Estimates, from a fitted model

For each compound: ML-estimated shear modulus μ [GPa]; ML-estimated thermal conductivity [W/(m K)]; ML-estimated formation energy [eV/atom]
barium gallate (BaGa₂O₄): 37.4, 3.67, -2.6
PdZn₅: 47.5, 61, -0.30
Mg₃WN₄: 62, 11.3, -1.0
Cd₀.₄₆Ni₀.₅₄O (Fm3̄m, cubic): 61, 8.8, -1.3
Mn₀.₁Re₀.₉C: 206, 24.9, -0.04
CsH₃Sr: 13.6, 2.35, -0.48
ZrAlSi: 80, 25.5, -0.69
Rb₀.₉₉K₀.₀₁F: 12.9, 1.89, -2.9
Y₂TaNbO₈: 73, 2.72, -3.5
Zr₀.₉₈Hf₀.₀₂C₀.₉₄: 168, 32.7, -1.1
Mn₃Y₂(GeO₄)₃: 60, 3.39, -2.6
magnesium hexafluoroantimonate (MgSb₂F₁₂): 19.7, 2.23, -2.6
Ti₆GaSiC₄: 134, 26.8, -0.9
LaNi₄P (P6/mmm, hexagonal): 57, 19.7, -0.63
Lu₃IrI₄Cl₉: 8.0, 0.94, -1.7
Hf₃Re₄: 91, 24.0, -0.42
Cs3Sc3Bi6O13F4: 27.7, 0.99, -2.3
TaC₀.₉₄₄₃Rh₀.₀₄₉₇: 191, 28.2, -0.69
Sm₂Hf₂O₇: 94, 1.96, -3.8
LiP₂H₃O₇: 20.6, 1.38, -2.0
TiBa3S5.92Se0.08: 19.1, 0.76, -2.0
Zr₂.₄Co₂Sn₀.₆: 56, 18.0, -0.51
Zr₀.₉₉Pt₀.₀₁C₀.₉₈ (Fm3̄m, cubic): 168, 33.9, -1.1
SbBPd₅: 48.5, 31.4, -0.36